ML-r²SCAN predicts that Mg2Au on top of zinc telluride (001) has an interface energy of 0.17 J m⁻².
ML-r²SCAN gives potassium on top of N-terminated diamond(001) an interface energy of 2.97 J m⁻².
ML-r²SCAN predicts that samarium on top of cadmium sulfide (10-10) has an interface energy of -4.11 J m⁻².
ML-r²SCAN gives Ta3Au on AlAs(001) an interface energy of 1.06 J m⁻².
ML-r²SCAN predicts that niobium on top of diamond(110) has an interface energy of 2.90 J m⁻².
ML-r²SCAN predicts that Ti3Pt5 on top of cadmium selenide (000-1) has an interface energy of 0.84 J m⁻².
ML-r²SCAN gives ZrRu2 on F-terminated diamond(001) an interface energy of -1.77 J m⁻².
ML-r²SCAN predicts that zirconium dodecaboride on top of cadmium sulfide (0001) has an interface energy of 1.01 J m⁻².
ML-r²SCAN gives TaIr3 on InGaP2(110) an interface energy of 1.00 J m⁻².
ML-r²SCAN predicts that erbium on top of indium arsenide (110) has an interface energy of -3.46 J m⁻².
ML-r²SCAN predicts that Pt3Sn on top of diamond(110) has an interface energy of 4.26 J m⁻².
ML-r²SCAN predicts that divanadium carbide on top of AlGaAs2(110) has an interface energy of 1.60 J m⁻².
ML-r²SCAN predicts that TaRu on top of gallium arsenide (001) has an interface energy of 0.74 J m⁻².
ML-r²SCAN predicts that iron germanide on top of c-BN(110) has an interface energy of 3.96 J m⁻².
ML-r²SCAN gives YGe on top of 6H-SiC(000-1) an interface energy of 1.84 J m⁻².
ML-r²SCAN gives LaPd5 on top of InGaAs2(110) an interface energy of -0.16 J m⁻².
ML-r²SCAN gives Y5Sn3 on Ga2AsSb(001) an interface energy of -0.87 J m⁻².
ML-r²SCAN predicts that Y3Ge5 on top of gallium nitride (10-10) has an interface energy of 0.47 J m⁻².
ML-r²SCAN gives YGa on top of In2AsP(001) an interface energy of -1.04 J m⁻².
ML-r²SCAN gives divanadium hydride on top of AlGaAs2(001) an interface energy of 0.91 J m⁻².
ML-r²SCAN gives yttrium on top of F-terminated diamond(111) an interface energy of -6.31 J m⁻².
ML-r²SCAN gives Pd2B on top of In2AsP(110) an interface energy of 0.38 J m⁻².
ML-r²SCAN predicts that Zr3Ir on top of aluminum antimonide (110) has an interface energy of 0.11 J m⁻².
ML-r²SCAN gives erbium bismuthide on top of gallium phosphide (001) an interface energy of 0.23 J m⁻².